Estimated by a model fitted to DFT

Fm-3m Cu(100) on P63/mmc Zr3Al3C5(0001) by surrogate r2SCAN+rVV10 -> interface separation energy 2.8 J/m2
Pt(001) on Mg-ended KMgF3(001) (cubic perovskite structure) by surrogate r2SCAN+rVV10 (remark: this method failed a lab check: a work of adhesion's change between two substrates) -> work of interfacial separation per unit area 0.6 J/m2
Pm-3m SrTl(110) on Fd-3m ScNi2(100) by surrogate r2SCAN+rVV10 -> interface separation energy 2 J/m2
R-3m boron suboxide (0001) with an Im-3m tantalum (111) overlayer by surrogate r2SCAN+rVV10 (remark: this method failed a lab check: work of separation) -> interface separation energy 4.1 J/m2